Wherever a method is named below, the value is a machine-learned estimate of what it would give, not a calculation or measurement. Some random noise has been added.

Note on the interface between In(101) and Mo2N(100) (anti-anatase structure) containing 13.4 atoms of H per square nanometre (remark: this method has passed no lab check, and failed one on pairs that react): relaxed adhesion energy (work per area to split the interface, minimized over which surface keeps the impurity) with ML-r2SCAN+rVV10 is 0.9 J/m².
With ML-r2SCAN, the interfacial work of separation (both surfaces relaxed, impurity retained by the one that binds it more strongly) for a layer of W(110) on a substrate of quartz-type SiO2(0001) with Cr at a dose of 3.6e14 cm^-2 sandwiched between them (remark: not checked against measurements) is 0.3 J/m2.
This section concerns the Bi(0001)/β-gallia-type Ga2O3(100) boundary decorated with Ti at 13.3 atoms per nm² (remark: this method failed a lab check: a work of adhesion's change between two substrates), whose relaxed interfacial work of separation in ML-r2SCAN+rVV10 is about 1.03 J/m2.
Based on ML-r2SCAN+rVV10, the work of separation (relaxed, with the impurity staying on whichever surface gives the lower energy) for the Tl(0001)/rhombohedral MoB2-type MoB2(01-12) boundary decorated with 13.1 N atoms per square nanometre (remark: this method has passed no lab check, and failed one on pairs that react) is estimated at 1.19 J/m².
If ML-r2SCAN is used for a film of W(110) on Ti5Si3(10-10) (Mn5Si3 structure) with Zr at 1/2 monolayer coverage at the interface (remark: not checked against measurements), the resulting relaxed work of separation is 2.8 J/m².
For NiAl(110) in contact with TaN(11-20) (ε-TaN structure) across an interface containing 2.9e14 atoms/cm² of Al (remark: not checked against measurements), ML-r2SCAN gives the relaxed separation work as 0.8 J/m2.
